Learned estimates of DFT results (not calculations)

Within ML-r2SCAN+rVV10, amorphous Si35C7N58 (at.%, ρ = 2.568 g/cm³) (remark: a learned potential made the glass) is found to have a mean bond length of 1.695 Å. Within ML-r2SCAN+rVV10, amorphous (CaO)0.489(SiO2)0.447(Bi2O3)0.064 (remark: a learned potential made the glass) is found to have a mean bond length of 2.137 Å. Within ML-r2SCAN+rVV10, amorphous (SiO2)0.716(Y2O3)0.204(Al2O3)0.031(ZrO2)0.049 (remark: a learned potential made the glass) is found to have a mean bond length of 1.959 Å. amorphous Fe68Ni13Zr19 was studied in ML-r2SCAN meta-GGA (remark: a learned potential made the glass), where its mean bond length equals 2.698 Å. Within ML-r2SCAN+rVV10, amorphous (TeO2)0.585(In2O3)0.245(Nb2O5)0.116(HfO2)0.054 (remark: a learned potential made the glass) is found to have a mean bond length of 2.054 Å. amorphous Si48Ti29B17Ge6 oxide was studied in ML-r2SCAN+rVV10 (remark: a learned potential made the glass), where its mean bond length equals 1.671 Å. Within ML-r2SCAN+rVV10, amorphous Zr0.49Si0.27Hf0.24O1.53N0.313 (remark: a learned potential made the glass) is found to have a mean bond length of 2.044 Å. Within ML-r2SCAN+rVV10, amorphous Ta23Se21S56 (remark: a learned potential made the glass) is found to have a mean bond length of 2.352 Å.